# Output of a DFT surrogate for materials that may not exist (not first-principles results)

Compound & Symmetry & Case & Method & Remark & Result \\
\hline
CaZnSn2P4 (calcium zinc tin phosphide) & I-4 & substitutional N on the Sn site & ML-r2SCAN+rVV10 with HSE06 band edges & further charges may be stable & trap depth E_c − E_t (+/0) 0.8 eV \\
Cu2MgSiO4 & Pmn2_1 & - & ML-DFT-r2SCAN & - & refractive index 2.0 \\